Estimated by a model fitted to DFT

Within ML-estimated HSE06, Pd_i migration in garnet Y3Al5O12 (charge state +1) is found to have a migration barrier of 0.55 eV.